According to ML-r2SCAN, Pr₂HoTaN₄ [C2/c] has a bulk elastic modulus of 185 GPa.
According to ML-r2SCAN+U, MgOF [P1̄] has a bulk elastic modulus of 113 GPa.
At the ML-r2SCAN level, Ta₄Ti₄Fe₃Co₃W₂ [P4/mmm] shows a bulk elastic modulus of 192 GPa.
At the ML-r2SCAN level, Nb₃AgCS₄ [P6₃/mmc] shows a bulk elastic modulus of 91 GPa.